As6Hf4Ir7 (space group Im-3m, No. 229) by ML-r²SCAN -> bulk elastic modulus 207 GPa
GdRhO2(OH)2 (space group P21) by ML-r²SCAN+rVV10 -> bulk elastic modulus 136 GPa
Ge2N8Zr5 (space group Cmmm, No. 65) by ML-r²SCAN -> bulk elastic modulus 205 GPa
Cr15Eu2In10V3W20 (space group P4/mmm, No. 123) by ML-r²SCAN -> bulk elastic modulus 133 GPa
Pu3Ni13B2 (space group P6/mmm) by ML-r²SCAN -> bulk elastic modulus 169 GPa
GeRuS4Sn2 (space group P1, No. 1) by ML-r²SCAN -> bulk elastic modulus 70 GPa
Al14V35SnTe3As7 (space group Pmma) by ML-r²SCAN -> bulk elastic modulus 107 GPa
Y3AgO6 (space group P2/m) by ML-r²SCAN -> bulk elastic modulus 143 GPa
AsPtZr (space group Pmmn, No. 59) by ML-r²SCAN -> bulk elastic modulus 166 GPa
LiN4PaSr3 (space group Pnna, No. 52) by ML-r²SCAN -> bulk elastic modulus 82 GPa
GeLiNi2O6 (space group R3, No. 146) by ML-r²SCAN+U -> bulk elastic modulus 180 GPa
Gd3I8K2Y (space group P-1, No. 2) by ML-r²SCAN -> bulk elastic modulus 16 GPa
NbS48Ti10V17 (space group C2/m, No. 12) by ML-r²SCAN -> bulk elastic modulus 63 GPa
AuCoPdIn (space group F-43m) by ML-r²SCAN -> bulk elastic modulus 141 GPa
Ca2GeS4Sn (space group Imma, No. 74) by ML-r²SCAN+rVV10 -> bulk elastic modulus 65 GPa
LaMgNaO6W (space group C2/m, No. 12) by ML-r²SCAN -> bulk elastic modulus 135 GPa
gallium(III) sulfide (space group P-3m1, No. 164) by ML-r²SCAN+rVV10 -> bulk elastic modulus 39 GPa
Au2Ca2InMn3 (space group Cm, No. 8) by ML-r²SCAN -> bulk elastic modulus 62 GPa
InPtRh2Tb (space group P4mm, No. 99) by ML-r²SCAN -> bulk elastic modulus 151 GPa
Ho3Cr3Ga2Al (space group P-62m) by ML-r²SCAN -> bulk elastic modulus 78 GPa
As8GePRh20 (space group P6, No. 168) by ML-r²SCAN -> bulk elastic modulus 215 GPa
BeHgMg2Ni4Te8 (space group P-1, No. 2) by ML-r²SCAN+rVV10 -> bulk elastic modulus 51 GPa
BiPt2 (space group P6_3/mmc, No. 194) by ML-r²SCAN+rVV10 -> bulk elastic modulus 165 GPa
Bi4Te3As15Se6S2 (space group Cm) by ML-r²SCAN+rVV10 -> bulk elastic modulus 30 GPa